## In0.375Al0.0625Ga0.5625P/In0.375Al0.625As0.125P0.875 interface grown on GaAs0.9375Sb0.0625(001)
ML-HSE06+SOC results
remark: this method failed a lab check
valence band discontinuity ΔE_v (positive if higher in In0.375Al0.0625Ga0.5625P): 0.25 eV

## KBiTiO4 [Pca21, no. 29]
ML-r2SCAN+rVV10, without spin-orbit coupling, averaged at 300 K, over all directions results
⟨m_h*⟩: 3.7 m_0

## F-43m ZnSe(110) on Pnma GeSe(100)
ML-r2SCAN+rVV10 with HSE06 band edges results
valence band discontinuity ΔE_v (positive if higher in ZnSe): -1.09 eV

## melt-quenched amorphous Se0.47Ge0.4Te0.13
ML-r2SCAN+rVV10 results
remark: a learned potential made the glass
formation energy: -0.12 eV atom⁻¹

## InAlSb (In content 18.75%)/Al0.125Ga0.875As0.125Sb0.875 interface grown on GaSb(001)
ML-HSE06+SOC results
remark: this method failed a lab check
conduction band discontinuity ΔE_c (positive if higher in Al0.125Ga0.875As0.125Sb0.875): -0.50 eV

## melt-quenched amorphous C0.79B0.21 (ρ = 2.854 g/cm³)
ML-r2SCAN+rVV10 results
remark: a learned potential made the glass
formation energy: 0.55 eV atom⁻¹

## CoIn4 (310) [Im-3m, no. 229]
ML-r2SCAN results
γ_surf: 0.78 J m⁻²

## BaLa8Zr3O19 [C222, no. 21]
ML-r2SCAN results
estimated E_g: 4.09 eV

## BaCaMgAs2 (100) [Cmc21, no. 36]
ML-r2SCAN+rVV10 results
γ_surf: 1.01 J m⁻²

## baryte-type BaSO4(100) covered by Cu(001)
ML-r2SCAN+rVV10 results
remark: this method failed a lab check
interfacial cleavage energy: 0.52 J m⁻²

## YSr2SbO6 [R-3], (11-20) surface
ML-r2SCAN results
ionisation energy: 5.87 eV

## Hf2Si/β-Ga2O3(100) contact
ML-r2SCAN with HSE06 band edges results
remark: this method failed a lab check
n-type Schottky barrier height: 0.07 eV